Learned estimates of DFT results for known or invented materials (not simulated directly):

When phosphorene monolayer/palladium (111) is calculated with ML-r2SCAN+rVV10, the unrelaxed separation energy per unit area is 2.81 J/m². When platinum diselenide monolayer/ruthenium (10-10) is calculated with ML-r2SCAN+rVV10, the unrelaxed separation energy per unit area is 2.58 J/m².